# Output of a DFT surrogate (not simulated directly)

Crystal	Space group	Theory	Imaginary dielectric function ε2 (interband only) at 2 eV
ScPd7Fe2	C2	ML-r2SCAN	25.2
Al3Cu7Y2	P2/m	ML-r2SCAN	7.5
Au6PdMg	P4/mmm	ML-r2SCAN	8.7
Ni6Ti5Zr	Cmmm	ML-r2SCAN	12.7
Ag4Mg8Ca	I4/mmm	ML-r2SCAN	7.4
Rh2Hf	Cmmm	ML-r2SCAN	22.3
Sr2ScPt4Ga3	P-4m2	ML-r2SCAN	12.5
Pt2Pd5V5La	R-3m	ML-r2SCAN	25.0